Neural-network predictions for materials that may not exist.

ML-r2SCAN gives Sr2EuPaO6 in P2, monoclinic an effective mass of holes of 5.6 m₀.
ML-r2SCAN gives AgBOF2 in P21/c, monoclinic an effective mass of holes of 13.1 m₀.